Machine-learning estimates, not calculations

MAX-phase V2GaC (0001)/trigonal MgBe2N2 (0001) stack
functional: surrogate r²SCAN+rVV10
remark: this method failed a lab check: work of separation
work of separation: 3.9 J m-2

tetragonal Pd4Se (100)/hexagonal Zn (0001) stack
functional: surrogate r²SCAN+rVV10
work of separation: 3.1 J m-2

orthorhombic Zr3AlN (001)/cubic Si (111) stack
functional: surrogate r²SCAN+rVV10
remark: this method failed a lab check: work of separation
work of separation: 3 J m-2

Hf (0001) on top of HfSi (111)
functional: surrogate r²SCAN+rVV10
remark: this method has passed no lab check, and failed one on pairs that react
work of separation: 3.6 J m-2

CuAu-type NbIr (101)/tetragonal Sn (101) stack
functional: surrogate r²SCAN+rVV10
work of separation: 3 J m-2

tetragonal PdS (001)/cubic KZnF3 (100) stack
functional: surrogate r²SCAN+rVV10
work of separation: 0.7 J m-2

R-3m BaSiF6(11-20) on Cmc21 Ge2ON2(100)
functional: surrogate r²SCAN+rVV10
work of separation: 0.8 J m-2

cubic FeNi3 (100)/orthorhombic NbB (010) stack
functional: surrogate r²SCAN+rVV10
work of separation: 4.8 J m-2

Pm-3m TbZn(110) on I4/mmm BaO2(001)
functional: surrogate r²SCAN+rVV10
remark: this method failed a lab check: work of separation
work of separation: 4.2 J m-2

Pm-3m NbIr3(111) on P4mm PbTiO3(100)
functional: surrogate r²SCAN+rVV10
remark: this method failed a lab check: work of separation
work of separation: 2 J m-2

cubic NbO (100)/hexagonal C (0001) stack
functional: surrogate r²SCAN+rVV10
work of separation: 0.7 J m-2

body-centered tetragonal Pa (101)/face-centered cubic Au (100) stack
functional: surrogate r²SCAN+rVV10
work of separation: 4 J m-2

hexagonal Zr3Al3C5 (0001)/cubic Co2MnGa (111) stack
functional: surrogate r²SCAN+rVV10
work of separation: 3.7 J m-2

tetragonal MnF2 (110)/trigonal MgAl2C2 (10-11) stack
functional: surrogate r²SCAN+rVV10
work of separation: 1 J m-2

face-centered cubic Pt (100)/cubic CsCl (100) stack
functional: surrogate r²SCAN+rVV10
remark: this method failed a lab check: work of separation
work of separation: 0.8 J m-2

Ce (001) on top of OsO2 (110)
functional: surrogate r²SCAN+rVV10
remark: this method has passed no lab check, and failed one on pairs that react
work of separation: 5.3 J m-2

P42/mnm IrO2(100) on P4/mmm MnPd(110)
functional: surrogate r²SCAN+rVV10
work of separation: 3.3 J m-2

rhombohedral Bi4Se3 (0001)/cubic RhSi (111) stack
functional: surrogate r²SCAN+rVV10
work of separation: 1.4 J m-2

hexagonal Ta4AlC3 (0001)/hexagonal CdSe (10-10) stack
functional: surrogate r²SCAN+rVV10
remark: this method failed a lab check: work of separation
work of separation: 1.9 J m-2

orthorhombic Y3Ge5 (001)/orthorhombic Sr3Sn2O7 (100) stack
functional: surrogate r²SCAN+rVV10
remark: this method failed a lab check: work of separation
work of separation: 0.6 J m-2

R-3m B13C2(0001) on Pnma Pd3B(010)
functional: surrogate r²SCAN+rVV10
work of separation: 3.5 J m-2

hexagonal WC (10-10)/cubic CsAu (100) stack
functional: surrogate r²SCAN+rVV10
remark: this method failed a lab check: work of separation
work of separation: 1.3 J m-2

Sn (100) on top of C49-type TiSi2 (111)
functional: surrogate r²SCAN+rVV10
remark: this method has passed no lab check, and failed one on pairs that react
work of separation: 1.2 J m-2

pyrochlore-type La2Zr2O7 (110)/B3 AlSb (110) stack
functional: surrogate r²SCAN+rVV10
work of separation: 0.7 J m-2